compound  symmetry  system  functional  γ_surf [J/m²]
Li3MnAsO6  C2  (11-1) surface  ML-r2SCAN+U  1.0